A fitted model's guesses for possibly hypothetical materials (not calculations):

With ML-r2SCAN, we obtain for W₃Pb₆Cd₂Mn₅O₂₄ [Cm, #8] a predicted slope of Eg versus the natural logarithm of volume of 3.09 eV. Calculations on CaAl2GeO6 [R3] with ML-r2SCAN+U yield a predicted slope of Eg versus the natural logarithm of volume of -8.68 eV.